Estimates for ideal, clean interfaces

Im-3m W(111) on Pnma Ir3Si4(100) by estimated r2SCAN+rVV10 -> work per unit area to separate the interface into two free surfaces 4.57 J/m^2
B2 HoMg(110) grown on B2 TiRe(111) by estimated r2SCAN+rVV10 -> work per unit area to separate the interface into two free surfaces 3.44 J/m^2
Ir(001) on ZrO2(110) (polar orthorhombic hafnia structure) by estimated r2SCAN+rVV10 (remark: this method failed a lab check: a work of adhesion's change between two substrates) -> reversible work per unit area to separate the interface into two free surfaces 1.82 J/m^2
P21/c Co2Al9(101) on P63/mmc Ti2InN(0001) by estimated r2SCAN+rVV10 -> work per unit area to separate the interface into two free surfaces 4.21 J/m^2